Machine-learning estimates, not calculations

Within ML-HSE06, substitutional Ga on the Si site as a nearest neighbour of a single C atom replacing Si in β-Si3N4 (remark: shallow levels aren't counted) is found to have a transition level above valence band (-1/-3) of 4.68 eV.